These calculated values have been blurred a little, so none is exact.

The value we adopt for the approximate r2SCAN energy of segregation from the germanium interior to the interface of Zn in place of Ge or Si at the interface of Ge on Si(111) (1.95×10¹⁴ per cm²) is about 0.08 eV.
For reference, the approximate r2SCAN+rVV10 with HSE06 band edges VBO (ZrSe3 relative to ZrNBr) for the 2D heterostructure ZrNBr/ZrSe3 (remark: this method failed a lab check: barrier for holes) is about 1.76 eV.
With the approximate r2SCAN+rVV10 with HSE06 band edges functional, the CBO (Cs2SnCl6 relative to SnO) for Fm-3m Cs2SnCl6(100) on P4/nmm SnO(001) works out to about 1.06 eV.
The approximate HSE06 data give the E_bind ((F_O-Zr_Sc)^× from F_O^• + Zr_Sc′, energy released on pairing) for the zirconium–fluorine complex (Zr_Sc–F_O) in cubic Sc2O3 (Ia-3) as 0.6 eV.
